Approximate values: calculated results with some random noise added.

[approximate PBE0] The charge-state transition level (0/+) referenced to the VBM for C substituting for N adjacent to O substituting for N (C_N–O_N) in w-aluminum nitride is 1.88 eV.
When Cu on Zn's site in wurtzite ZnO (P63mc) is treated with approximate HSE06 hybrid DFT, the charge-state transition level (0/+) referenced to the VBM is 0.4 eV.
Estimated charge-state transition level (2-/-) referenced to the VBM for Ti substituting for Hf adjacent to a vacancy on the O sublattice (Ti_Hf–V_O) in hafnium silicate (HfSiO₄) (I4₁/amd) (approximate r2SCAN meta-GGA): about 4.46 eV.
Approximate HSE06 hybrid DFT | B on Ge's site next to a vacancy of Si in zinc-blende SiGe (F-43m, an ordered alloy) | charge-state transition level (-/0) referenced to the VBM | 0.7 eV
The table lists the approximate PBE0 charge-state transition level (+/2+) referenced to the VBM for Si on Al's site next to a vacancy of Al in theta-Al2O3 (C2/m) (remark: the host may rearrange around Si_Al–v_Al(+2); the host may rearrange around Si_Al–v_Al(+1)) as 0.00 eV.
The approximate PBE0 number for the charge-state transition level (0/+) referenced to the VBM of S substituting for O adjacent to Sn substituting for Si (S_O–Sn_Si) in quartz (silica) (P3₂21) is about 1.2 eV.
The short answer is that the approximate PBE0 charge-state transition level (0/+) referenced to the VBM for a vacancy on the Zr sublattice adjacent to H at an interstitial site (V_Zr–Hᵢ) in ordered Hf₀.₅Zr₀.₅O₂ (Pc, atomically ordered alloy) (remark: the host may rearrange around v_Zr–H_i(+1); the host may rearrange around v_Zr–H_i(0)) is 1.92 eV.
Going by approximate PBE0, the charge-state transition level (2-/0) referenced to the VBM for La substituting for Hf adjacent to Y substituting for Hf (La_Hf–Y_Hf) in monoclinic hafnium oxide (remark: the host may rearrange around La_Hf–Y_Hf(0)) should be about 1.6 eV.
The approximate HSE06 hybrid DFT functional places the charge-state transition level (-/0) referenced to the VBM for C substituting for Si adjacent to Ge substituting for Si (C_Si–Ge_Si) in beta-silicon nitride at 4.54 eV.
System: a vacancy on the O sublattice adjacent to a vacancy on the O sublattice (V_O–V_O) in rutile tin dioxide (remark: v_O–v_O(+4) may not be converged); functional: approximate r2SCAN meta-GGA; charge-state transition level (2+/4+) referenced to the VBM: about 0.8 eV.
Approximate HSE06 hybrid DFT predicts the charge-state transition level (2-/0) referenced to the VBM for a vacancy on the Al sublattice adjacent to H at an interstitial site (V_Al–Hᵢ) in rhombohedral lanthanum aluminate (remark: the host may rearrange around v_Al–H_i(0)) to be about 0.5 eV.
Approximate HSE06 hybrid DFT charge-state transition level (+/2+) referenced to the VBM for F on O's site next to a vacancy of Ge in rutile GeO2 (P42/mnm) (remark: F_O–v_Ge(+2) can rearrange into a lower defect; the host may rearrange around F_O–v_Ge(+2); a lower state of F_O–v_Ge(+2) may be missing; F_O–v_Ge(+1) can rearrange into a lower defect; the host may rearrange around F_O–v_Ge(+1); F_O–v_Ge can rearrange into a lower defect): 0.69 eV.
Turning to Ge at a substitutional site adjacent to Pt at a substitutional site (Ge_Si–Pt_Si) in diamond cubic silicon, the approximate HSE06 hybrid DFT charge-state transition level (+/2+) referenced to the VBM amounts to 0.01 eV.
Going by approximate r2SCAN meta-GGA, the charge-state transition level (2-/0) referenced to the VBM for N substituting for S adjacent to N substituting for S (N_S–N_S) in 2H-molybdenum disulfide (P6₃/mmc) (remark: N_S–N_S(-2) has its parts in two layers) should be 0.06 eV.
